Estimates, from a fitted model

compound | ML-estimated volume per atom [Å³]
cubic SmCd2Ga3O8 (Pn-3m, No. 224): 12.95
TeNbPO6: 14.12
SrCa3Sb2O9: 13.52
Na2SSe4: 26.0
BaY2Si4: 23.2
ScYbIn: 26.6
Ti3Ta2O3S2: 13.15
CrPb5S8: 24.7
LaAl3Ga: 20.9
SbSe2Br6N: 31.6
Cu3NbS3.83Se0.17: 20.4
CaMo0.9O4W0.1: 13.03
ZrSnSe: 21.4
Ba3La3Ta3Mo2O21: 14.59
ScNiAl2: 15.88
InSb2.82As0.18F18: 14.33